Machine-learning estimates, not calculations

- PaN (111) [Fm-3m]/W (111) [Im-3m] interface: ML-r2SCAN+rVV10 W_sep 4.1 J m⁻²
- P4/mmm TiAlN2(110) [rock salt (100)] on I-43d Y2C3(100): ML-r2SCAN+rVV10 W_sep 1.6 J m⁻²
- LuMg (100) [Pm-3m]/CaTiO3 (010) [Pnma] interface: ML-r2SCAN+rVV10 (remark: this method failed a lab check: work of separation) W_sep 3.8 J m⁻²
- interface between Pb (001) and YPO4 (100) (zircon type): ML-r2SCAN+rVV10 (remark: this method failed a lab check: a work of adhesion's change between two substrates) W_sep 0.4 J m⁻²
- CaSe (100) [Fm-3m]/ZnAl2Te4 (100) [I-4] interface: ML-r2SCAN+rVV10 W_sep 0.2 J m⁻²
- P63/mmc Nb2GaC(0001) on Fm-3m ThN(111): ML-r2SCAN+rVV10 W_sep 3.6 J m⁻²
- Fd-3m Ge(100) on R-3m Th3N4(0001): ML-r2SCAN+rVV10 W_sep 1.3 J m⁻²
- CsCl (110) [Pm-3m]/ZnCr2O4 (100) [Fd-3m] interface: ML-r2SCAN+rVV10 W_sep 0.7 J m⁻²
- interface between Au (001) and B-terminated AlB2 (0001) (aluminium diboride type): ML-r2SCAN+rVV10 (remark: this method has passed no lab check, and failed one on pairs that react) W_sep 2.1 J m⁻²
- ZrRh3 (111) [Pm-3m]/SiO2 (10-10) [P3221] interface: ML-r2SCAN+rVV10 (remark: this method failed a lab check: work of separation) W_sep 3.2 J m⁻²
- P-4m2 Si3Ge(110) [diamond structure (100)] on Pnnm FeP2(101): ML-r2SCAN+rVV10 W_sep 2.7 J m⁻²
- I4/mcm Ta2B(001) on R-3m CuGaO2(01-12): ML-r2SCAN+rVV10 (remark: this method failed a lab check: work of separation) W_sep 2.7 J m⁻²